Estimated by a model fitted to DFT

| Compound | Method | Remark | Separation work [J/m^2] |
|---|---|---|---|
| cubic MgPd (111)/rock-salt LiH (100) | surrogate r2SCAN+rVV10 | this method failed a lab check: work of separation | 1.2 |